Estimates, from a fitted model

# ML-estimated enthalpy of formation [eV atom⁻¹]
Ba1 Cu2 In4 La2 O12 is -2.3
La5 O3 is -2.4
Br4 Te1 (#61) is -0.39
Br1 Hg1 Ho1 O2 is -2.2
Cr1 Zn2 is -0.04
Cu7 Nb3 is -0.03
Ba2 Cu1 Mo1 O6 (#87) is -2.4
V0.0642Nb1.0058S2 (#160) is -1.2
MnS0.9Se0.1O4 is -1.8
In7 Ir3 (#229) is -0.28
Cd3 P4 is -0.18
B1 Rh1 is -0.43
Fe2 Te1 is -0.09
DyCd is -0.40
Al14 Au3 Co10 Dy1 is -0.52
Lu4 Sn7 Tc4 is -0.47